Surrogate-model predictions for possibly hypothetical materials (not calculations)

According to ML-r²SCAN+rVV10, Ag2SiS3(001) covered by V(110) (remark: this method failed a lab check) has a work of separation of 2.45 J/m2.

According to ML-r²SCAN+rVV10, Pb2ZrTiO6(110) [perovskite (100)] covered by Cu2GeS3(010) (remark: this method failed a lab check) has a work of separation of 0.92 J/m2.

At the ML-r²SCAN+rVV10 level, AgAlTe2(101) covered by AlSb(110) (remark: this method failed a lab check) shows a work of separation of 0.61 J/m2.

At the ML-r²SCAN+rVV10 level, TiS2(0001) covered by Sb2Te(0001) (remark: this method failed a lab check) shows a work of separation of 0.39 J/m2.

At the ML-r²SCAN+rVV10 level, LaInO3(100) covered by NbSe2(0001) (remark: this method failed a lab check) shows a work of separation of 0.43 J/m2.

At the ML-r²SCAN+rVV10 level, Im-3m V(100) on Pm-3m HoHg(110) (remark: this method failed a lab check) shows a work of separation of 2.71 J/m2.

At the ML-r²SCAN+rVV10 level, NaO(10-10) covered by Rh2P(110) (remark: this method failed a lab check) shows a work of separation of 1.53 J/m2.

According to ML-r²SCAN+rVV10, tetragonal BaTiO3(100) covered by RbLuS2(10-11) (remark: this method failed a lab check) has a work of separation of 0.74 J/m2.

At the ML-r²SCAN+rVV10 level, R-3m LaSb5O12(10-14) on P6/mmm HfB2(10-11) (remark: this method failed a lab check) shows a work of separation of 2.70 J/m2.

According to ML-r²SCAN+rVV10, Fm-3m Au(111) on Pmmn Ag3Sn(001) (remark: this method failed a lab check) has a work of separation of 2.00 J/m2.

At the ML-r²SCAN+rVV10 level, bcc W(100) covered by Os(0001), fit 2 (remark: this method failed a lab check) shows a work of separation of 5.96 J/m2.

According to ML-r²SCAN+rVV10, Fm-3m Au(111) on P-3m1 Ge2As2Te5(0001) (remark: this method failed a lab check) has a work of separation of 0.82 J/m2.

At the ML-r²SCAN+rVV10 level, orthorhombic BaTiO3(100) covered by Bi2TeO5(100) (remark: this method failed a lab check) shows a work of separation of 1.12 J/m2.

At the ML-r²SCAN+rVV10 level, RbLaS2(10-14) covered by Ca2SiO4(100) (remark: this method failed a lab check) shows a work of separation of 0.84 J/m2.

According to ML-r²SCAN+rVV10, BAs(110) covered by CuInO2(11-20) (remark: this method failed a lab check) has a work of separation of 1.45 J/m2.

According to ML-r²SCAN+rVV10, Pt2Ge(11-21) covered by Ni(110) (remark: this method failed a lab check) has a work of separation of 3.81 J/m2.